Surrogate-model predictions

ML-DFT-HSE06 predicts that the Na$_{Si}$–B$_{Hf}$ center in tetragonal HfSiO$_{4}$ [I4$_{1}$/amd, tetragonal] (remark: shallow levels aren't counted) has a transition level below conduction band (0/-1) of 5.59 eV.
ML-predicted DFT-HSE06 predicts that the Be$_{Hf}$–Al$_{Hf}$ center in m-HfO$_{2}$ (remark: shallow levels aren't counted) has a transition level below conduction band (-1/-3) of 3.7 eV.
ML-predicted DFT-HSE06 predicts that the Si$_{N}$–Ag$_{Si}$ center in β-Si$_{3}$N$_{4}$ (remark: shallow levels aren't counted) has a transition level below conduction band (+1/0) of 4.12 eV.
surrogate DFT-HSE06 predicts that the Sb$_{Ce}$–Ga$_{Ce}$ center in ceria (CeO$_{2}$) (remark: shallow levels aren't counted) has a transition level below conduction band (0/-2) of 0.53 eV.